formula, symmetry, system, theory, remark, result
hexagonal Ca3PO4, P63, N incorporated on the O sublattice (N_O), ML-DD-RSH-CAM, further charges may be stable, transition level ε(0/+) measured from the VBM 0.39 eV
D03 Fe3Al (111) on top of cubic SrPd2 (111), -, -, ML-r²SCAN+rVV10, this method failed a lab check, W_sep 2.77 J m⁻²
amorphous tellurium-selenium (73 at.% Te and 27 at.% Se), -, -, an ML model of a learned potential, -, ρ_mass 5.50 g/cc
tetragonal CuCoZr4, P4/mmm, -, ML-r2SCAN, -, intrinsic resistivity at 300 K 42.0 μΩ-cm
Zr2GaC, R-3m, -, ML-HSE06, -, predicted VBM–CBM gap 0.00 eV
hexagonal In3ZnZr5, P63/mcm, -, ML-r2SCAN, -, shear modulus 60 GPa
orthorhombic AgZn2Hf2, Cmmm, -, ML-r2SCAN, -, K0 119 GPa
tetragonal Ga2InP3, I-4m2, temperature: 300, ML-r²SCAN+rVV10, -, "directionally averaged lattice thermal conductivity κl at room temperature for a monoisotopic composition (Peierls–Boltzmann equation, r2SCAN) 52 W/m-K"
rhombohedral SnAsPo3, R3m, -, ML-r²SCAN+rVV10, -, K0 35.7 GPa
monoclinic Y6As, C2/m, -, ML-r2SCAN, -, ΔEf -0.42 eV/atom
tetragonal Ba16Ti7GePb8O48, P-4, -, ML-r²SCAN+U, without LO-TO splitting, ω_max(Γ) 762 cm-1
monoclinic silver zinc tin sulfide, Pc, (010) surface plane, ML-r²SCAN+rVV10, -, γ_surf 0.43 J m⁻²